Machine-learning estimates, not calculations

* 4H-silicon carbide, Mn–Lu complex (Mn<sub>i</sub>–Lu<sub>C</sub>): ML-HSE06 binding energy (positive if they attract) (Lu_C(+1) + Mn_i(+1) → Lu_C–Mn_i(+2)) 1.33 eV
* cubic indium oxide, Fe–Al complex (Fe<sub>i</sub>–Al<sub>In</sub>): estimated HSE06 binding energy (positive if they attract) (Al_In(0) + Fe_i(+3) → Al_In–Fe_i(+3)) 0.6 eV
* zirconia in P2<sub>1</sub>/c, interstitial Pt (Pt<sub>i</sub>) diffusion, monoclinic, net charge +4: ML-estimated HSE06 migration barrier 3.35 eV
* diamond cubic Si in Fd-3m, Ga on Si's site next to Pd on Si's site: estimated HSE06 binding energy (positive if they attract) (Ga_Si(-1) + Pd_Si(+1) → Ga_Si–Pd_Si(0)) 0.8 eV
* quartz-type germanium dioxide, S–Mg complex (S<sub>O</sub>–Mg<sub>Ge</sub>): estimated HSE06 binding energy (positive if they attract) (Mg_Ge(+1) + S_O(+2) → Mg_Ge–S_O(+3)) 4.83 eV
* beta-Ga2O3 in C2/m, Na on Ga's site next to interstitial K: surrogate HSE06 (remark: shallow levels aren't counted) transition level above valence band (0/-1) 1.02 eV
* 2H-WS2 in P63/mmc, Ca on W's site next to Cu on W's site: ML-estimated HSE06 binding energy (positive if they attract) (Ca_W(-2) + Cu_W(-1) → Ca_W–Cu_W(-3)) -0.07 eV
* gallium nitride in P6<sub>3</sub>mc, interstitial Cd (Cd<sub>i</sub>) diffusion, wurtzite, doubly positive: ML-r2SCAN migration barrier 0.93 eV
* cuprous oxide in Pn-3m, interstitial In (In<sub>i</sub>) diffusion, cuprite, triply positive: ML-estimated HSE06 migration barrier 0.58 eV
* HZO in Pc, O–N complex (O<sub>i</sub>–N<sub>O</sub>), atomically ordered alloy: estimated HSE06 binding energy (positive if they attract) (between neutral defects) 1.3 eV
* cubic yttrium oxide in Ia-3, Li–As complex (Li<sub>i</sub>–As<sub>Y</sub>): ML-HSE06 (remark: shallow levels aren't counted) transition level above valence band (+1/-1) 3.79 eV
* low quartz (silica), Nb–Ge complex (Nb<sub>Si</sub>–Ge<sub>Si</sub>): estimated HSE06 (remark: shallow levels aren't counted) transition level above valence band (+1/0) 4.47 eV
* α-alumina, In–Ca complex (In<sub>Al</sub>–Ca<sub>Al</sub>): estimated HSE06 (remark: shallow levels aren't counted) transition level below conduction band (-1/-3) 0.11 eV
* hafnium oxide in P2<sub>1</sub>/c, interstitial Cr (Cr<sub>i</sub>) diffusion, monoclinic, singly positive: ML-estimated r2SCAN migration barrier 2.95 eV
* wurtzite AlN in P63mc, Fe on Al's site next to Ge on Al's site: ML-HSE06 (remark: shallow levels aren't counted) transition level above valence band (0/-2) 5.11 eV
* boron arsenide in F-43m, migration of the Ca<sub>B</sub>–V<sub>B</sub> pair, zinc-blende, doubly positive: surrogate r2SCAN migration barrier 3.64 eV
* IGZO in P2/m, Mn–Sn complex (Mn<sub>i</sub>–Sn<sub>Ga</sub>), atomically ordered alloy: ML-estimated HSE06 (remark: shallow levels aren't counted) transition level above valence band (+4/+3) 0.52 eV
* anatase TiO2 in I41/amd, P on Ti's site next to Y on Ti's site: ML-HSE06 binding energy (positive if they attract) (P_Ti(+1) + Y_Ti(-1) → P_Ti–Y_Ti(0)) 0.35 eV
* carbon in Fd-3m, interstitial Zr (Zr<sub>i</sub>) diffusion, diamond-cubic, singly positive: estimated r2SCAN migration barrier 2.48 eV
* magnesium oxide in Fm-3m, interstitial Fe (Fe<sub>i</sub>) diffusion, rock-salt, triply positive: surrogate r2SCAN migration barrier 0.99 eV
* aluminum arsenide in F-43m, interstitial Au (Au<sub>i</sub>) diffusion, zinc-blende, singly positive: estimated HSE06 migration barrier 0.41 eV
* Si2N2O in Cmc21, Sc on Si's site next to Sr on Si's site: ML-HSE06 (remark: shallow levels aren't counted) transition level below conduction band (0/-1) 5.12 eV
* cubic scandium oxide, Ni–Br complex (Ni<sub>i</sub>–Br<sub>O</sub>): estimated HSE06 (remark: shallow levels aren't counted) transition level above valence band (+4/+3) 0.5 eV
* 2H-molybdenum disulfide in P6<sub>3</sub>/mmc, Ta–Mg complex (Ta<sub>Mo</sub>–Mg<sub>Mo</sub>): surrogate HSE06 (remark: shallow levels aren't counted) transition level above valence band (-2/-3) 1.18 eV
* boron nitride in P6<sub>3</sub>/mmc, interstitial Co (Co<sub>i</sub>) diffusion, hexagonal, net charge 0: surrogate r2SCAN migration barrier 0.19 eV
* CaF2 in Fm-3m, S migration by the vacancy mechanism, fluorite-type, on F's site, paired with a vacancy of F, charge 0: surrogate r2SCAN migration barrier 1.76 eV
* gallium antimonide in F-43m, interstitial Be (Be<sub>i</sub>) diffusion, zinc-blende, net charge 0: ML-estimated r2SCAN migration barrier 0.62 eV
* zirconium silicate in I4<sub>1</sub>/amd, migration of the I<sub>O</sub>–V<sub>O</sub> pair, zircon-type, triply positive: ML-predicted r2SCAN migration barrier 3.11 eV
* gold in Fm-3m, migration of the Ag<sub>Au</sub>–V<sub>Au</sub> pair, fcc: ML-r2SCAN migration barrier 0.87 eV